Surrogate-model predictions

formula & space group & system & method & remark & result \\
\hline
baddeleyite (zirconium dioxide) & - & Ti–Nb defect pair (TiZr–NbZr) & surrogate HSE06 & shallow levels aren't counted & double donor level (2+/+) above E$_v$ 0.23 eV \\
wurtzite zinc(II) oxide & P6$_3$mc, No. 186 & Hf–Ag defect pair (HfZn–AgZn) & ML-estimated HSE06 & shallow levels aren't counted & double donor level (2+/+) above E$_v$ 0.33 eV \\
Si$_2$N$_2$O (disilicon dinitride oxide) & Cmc2$_1$, No. 36 & Te–Li defect pair (TeO–LiSi) & ML-HSE06 & shallow levels aren't counted & triple donor level (3+/2+) above E$_v$ 1.03 eV \\
quartz (silicon dioxide) & P3$_2$21, No. 154 & K–Be defect pair ($\mathrm{K_{i}}$–$\mathrm{Be_{i}}$) & surrogate HSE06 & - & pair binding energy (isolated defects minus complex) for $\mathrm{Be_{i}}$[0] + $\mathrm{K_{i}}$[+] -> ($\mathrm{Be_{i}}$-$\mathrm{K_{i}}$)[+] 0.91 eV \\